Machine-learning estimates, not calculations

The sodium-cadmium pair (Na_Hf–Cd_Hf) in monoclinic hafnium oxide was studied in ML-predicted HSE06, where its association energy (Cd_Hf^-2 + Na_Hf^-1 → (Cd_Hf-Na_Hf)^-3, energy cost of separating the pair) equals 0.41 eV.
The vacancy-palladium pair (V_C–Pd_C) in 4H-silicon carbide (P63mc, #186) was studied in ML-predicted HSE06, where its association energy (Fermi level at the conduction band minimum, energy cost of separating the pair) equals 1.96 eV.